To the reader: each result here is what a machine-learned model estimates the named functional would give, not a calculation or measurement. Some random noise has been added.

Here the binding energy (separated minus paired, all defects neutral) for a complex of Ti on the Zr sublattice and the S-on-O substitution at nearest-neighbour separation in ZrO2 is given by surrogate HSE06 as about 1.10 eV.
The surrogate r2SCAN data give the best-site segregation energy (interface minus semiconductor interior) for Au at an interstitial site in the interfacial region of V3Ge/SiGe(110) (remark: an idealized interface) as -2.8 eV.
Note on the Rh(001)-on-LiNbO3(11-20) (lithium niobate structure) interface carrying H impurities at 6.1e14 cm⁻² (remark: not checked against measurements): work of separation after relaxation with surrogate r2SCAN is about 0.69 J/m².
For bixbyite Y2O3 with As substituting for O sitting right next to C at an interstitial site, the surrogate HSE06 defect binding energy (pair and separate parts all uncharged, positive means bound) is 2.43 eV.
The neutral-state binding energy that surrogate HSE06 assigns to the O vacancy directly beside Te occupying one O site in ZrO2 (P21/c) is 0.8 eV.
